Estimates from a network trained on simulations.

formula	symmetry	method	valence band maximum below the vacuum level [eV]
ordered Mg$_{0.8}$Cd$_{0.2}$Se(010) slab	Cmc2$_{1}$, No. 36	ML-r²SCAN	6.50
ordered Hf$_{0.5}$Ti$_{0.5}$O$_{2}$(010) slab	Cmmm, No. 65	ML-r²SCAN	7.54